{"compound": "O15 Sr6 Zn5", "space_group": "R32, rhombohedral", "method": "ML-r2SCAN+U", "zero-point energy [meV atom⁻¹]": 53.4}
{"compound": "Mo2 O8 Sn1", "space_group": "C2/c, monoclinic", "method": "ML-r2SCAN", "zero-point energy [meV atom⁻¹]": 76}
{"compound": "As1 K1 P2 Zn4", "space_group": "R3̄m, rhombohedral", "method": "ML-r2SCAN", "zero-point energy [meV atom⁻¹]": 29.6}
{"compound": "F6 Pu1 Rb6", "space_group": "R3̄, rhombohedral", "method": "ML-r2SCAN", "zero-point energy [meV atom⁻¹]": 23.4}
{"compound": "AlF3", "space_group": "Cmcm", "method": "ML-r2SCAN", "zero-point energy [meV atom⁻¹]": 71.9}
{"compound": "K1 Lu1 Se3 Zn1", "space_group": "P6₃/mmc, hexagonal", "method": "ML-r2SCAN", "zero-point energy [meV atom⁻¹]": 23.9}
{"compound": "MgAl2Te4", "space_group": "Amm2", "method": "ML-r2SCAN+rVV10", "zero-point energy [meV atom⁻¹]": 30.9}
{"compound": "Ti2Ni2SnV", "space_group": "Fmmm", "method": "ML-r2SCAN", "zero-point energy [meV atom⁻¹]": 34.8}
{"compound": "La6Cr9O2S22", "space_group": "R-3", "method": "ML-r2SCAN", "zero-point energy [meV atom⁻¹]": 41.4}
{"compound": "Ge1 Mg1 N4 Nb2", "space_group": "Pmn2₁, orthorhombic", "method": "ML-r2SCAN", "zero-point energy [meV atom⁻¹]": 74.4}
{"compound": "Nb3 S6 Sn1", "space_group": "P6₃/mcm, hexagonal", "method": "ML-r2SCAN", "zero-point energy [meV atom⁻¹]": 44.7}
{"compound": "CaTi4(PO4)6", "space_group": "P-1", "method": "ML-r2SCAN+U", "zero-point energy [meV atom⁻¹]": 93}
{"compound": "Ba1 Hg2 Sn2", "space_group": "C2/m, monoclinic", "method": "ML-r2SCAN", "zero-point energy [meV atom⁻¹]": 14.4}
{"compound": "K2 La2 S6 U1", "space_group": "C2/m, monoclinic", "method": "ML-r2SCAN+rVV10", "zero-point energy [meV atom⁻¹]": 30.0}
{"compound": "As1 Fe1 O6 Pb2", "space_group": "R3, rhombohedral", "method": "ML-r2SCAN+U", "zero-point energy [meV atom⁻¹]": 58.4}
{"compound": "Ba2 S8 Zr3", "space_group": "C2/m, monoclinic", "method": "ML-r2SCAN+rVV10", "zero-point energy [meV atom⁻¹]": 35.1}
{"compound": "B3 Bi1 F12", "space_group": "Pnma, orthorhombic", "method": "ML-r2SCAN", "zero-point energy [meV atom⁻¹]": 82}
{"compound": "Al4 Ge1 O8", "space_group": "C2/m, monoclinic", "method": "ML-r2SCAN", "zero-point energy [meV atom⁻¹]": 91}
{"compound": "Al20 Ge5 Se16 Te24", "space_group": "C2/m, monoclinic", "method": "ML-r2SCAN", "zero-point energy [meV atom⁻¹]": 31.6}
{"compound": "Ga1 Ir3 S4 Sb4 Te12", "space_group": "P2₁2₁2₁, orthorhombic", "method": "ML-r2SCAN", "zero-point energy [meV atom⁻¹]": 26.2}
{"compound": "Co1 Ga1 W1", "space_group": "Fdd2, orthorhombic", "method": "ML-r2SCAN", "zero-point energy [meV atom⁻¹]": 35.8}
{"compound": "O6 Pu2 Ti1", "space_group": "C2/m, monoclinic", "method": "ML-r2SCAN+rVV10", "zero-point energy [meV atom⁻¹]": 60.2}
{"compound": "Fe1 Mn1 O8 Y2 Zn1", "space_group": "Pmn2₁, orthorhombic", "method": "ML-r2SCAN+U", "zero-point energy [meV atom⁻¹]": 64.8}
{"compound": "N1 Si9 Sr1", "space_group": "R3̄m, rhombohedral", "method": "ML-r2SCAN", "zero-point energy [meV atom⁻¹]": 62.1}
{"compound": "MgHg2BS4", "space_group": "I-4", "method": "ML-r2SCAN", "zero-point energy [meV atom⁻¹]": 44.9}
{"compound": "Ba2Ti3O8", "space_group": "C2/m", "method": "ML-r2SCAN+rVV10", "zero-point energy [meV atom⁻¹]": 62.0}
{"compound": "Sc2 Si1 Ti3", "space_group": "P6₃/mmc, hexagonal", "method": "ML-r2SCAN", "zero-point energy [meV atom⁻¹]": 38.7}
{"compound": "F8 Mn3 Na2", "space_group": "C2/m, monoclinic", "method": "ML-r2SCAN", "zero-point energy [meV atom⁻¹]": 43.4}
{"compound": "Al1 Ba3 Ge1 La1 O8", "space_group": "P2₁, monoclinic", "method": "ML-r2SCAN", "zero-point energy [meV atom⁻¹]": 56.0}
{"compound": "Ir1 Pb3", "space_group": "Im3̄, cubic", "method": "ML-r2SCAN", "zero-point energy [meV atom⁻¹]": 15.8}
{"compound": "Bi1 I1 O2 Ra1", "space_group": "Cmcm, orthorhombic", "method": "ML-r2SCAN", "zero-point energy [meV atom⁻¹]": 35.4}
{"compound": "neodymium niobate", "space_group": "C2/c, monoclinic", "method": "ML-r2SCAN", "zero-point energy [meV atom⁻¹]": 65.4}